Estimates for ideal, clean interfaces

We ran estimated r²SCAN+rVV10 on cubic LaPd3(100) deposited on monoclinic Ni5Ge3(100) and found that its interfacial work of separation is 3.3 J/m2. When P42/mnm V8N(110) on R-3m RbLuS2(10-14) is calculated with estimated r²SCAN+rVV10 (remark: this method failed a lab check: work of separation), the interfacial work of separation is 1.3 J/m2. When Nb(110) on Al2SiO5(001) (andalusite structure) is calculated with estimated r²SCAN+rVV10 (remark: this method failed a lab check: a work of adhesion's change between two substrates), the interfacial work of separation is 1.6 J/m2. When cubic LuMg(100) deposited on orthorhombic NaMgF3(001) is calculated with estimated r²SCAN+rVV10 (remark: this method failed a lab check: work of separation), the interfacial work of separation is 1 J/m2. We ran estimated r²SCAN+rVV10 on orthorhombic ZrTe5(010) deposited on trigonal CaMg2Sb2(0001) (remark: this method failed a lab check: work of separation) and found that its interfacial work of separation is 0.3 J/m2. We ran estimated r²SCAN+rVV10 on cubic Mo3Ge(100) deposited on cubic BeSe(100) (remark: this method failed a lab check: work of separation) and found that its interfacial work of separation is 2.2 J/m2. We ran estimated r²SCAN+rVV10 on Fm-3m CoSi2(111) on Im-3m Mo(100) and found that its interfacial work of separation is 4.8 J/m2. When cubic TmNiSb(100) deposited on cubic NaCl(100) is calculated with estimated r²SCAN+rVV10, the interfacial work of separation is 0.5 J/m2.